Approximate values from a learned model for possibly hypothetical materials (not first-principles results)

formula  symmetry  method  n at 589 nm
K4TlF5  No. 79  ML-r2SCAN shifted to the HSE06 gap + SOC  1.6